Estimated by a model fitted to DFT

| Crystal | Symmetry | Case | Method | Result |
|---|---|---|---|---|
| bixbyite In2O3 | - | S on the O sublattice immediately neighbouring Y on the In sublattice | surrogate HSE06 | binding energy evaluated at mid-gap 0.01 eV |
| monoclinic ZrO2 | P21/c | Ti on Zr's site next to interstitial Li | ML-estimated HSE06 | pair binding energy at total charge +1 0.35 eV |
| h-BN | P63/mmc | single C atom replacing N directly beside Sr on the B sublattice | ML-estimated HSE06 | binding energy with the Fermi level at mid-gap 0.74 eV |
| beta-Ga2O3 | C2/m | P on the Ga site next to a Co atom at an interstitial site | estimated HSE06 | binding energy when E_F lies at the conduction band's bottom 0.6 eV |
| wurtzite GaN | P63mc | Sc occupying one Ga site immediately neighbouring an interstitial K atom | ML-estimated HSE06 | energy released by the reaction Sc_Ga(0) + K_i(+1) → Sc_Ga–K_i(+1) 0.15 eV |
| diamond cubic Si | Fd-3m | P on Si's site next to interstitial Co | surrogate HSE06 | binding energy (attraction positive) for P_Si(+1) + Co_i(0) → P_Si–Co_i(+1) -0.05 eV |
| polar orthorhombic HfO2 | Pca21 | O interstitial beside Y substituting for Hf | surrogate HSE06 | binding energy for all-neutral constituents 0.74 eV |
| 4H-SiC | P63mc | complex of a B_Si substitution and an yttrium atom occupying a carbon site | ML-estimated HSE06 | complex binding energy with E_F at the valence band's top 3.04 eV |
| zinc-blende GaAs | - | silicon at a gallium site paired with a Ni_i interstitial | ML-HSE06 | binding energy (positive if they attract) (Si_Ga(+1) + Ni_i(0) → Si_Ga–Ni_i(+1)) 0.1 eV |
| wurtzite AlN | - | Mg in place of one Al atom paired with substitutional Na on the Al sublattice | ML-HSE06 | charge-neutral pair binding energy 0.63 eV |
| InGaZnO4 | P2/m | O vacancy beside Sb on the In site, an ordered alloy | estimated HSE06 | binding energy (positive if they attract) (Sb_In(+2) + v_O(0) → Sb_In–v_O(+2)) 0.39 eV |
| HfSiO4 | I41/amd | empty O lattice site paired with one Cu atom in an interstitial position at nearest-neighbour distance | estimated HSE06 | energy released by the reaction v_O(-1) + Cu_i(-1) → v_O–Cu_i(-2) 2.47 eV |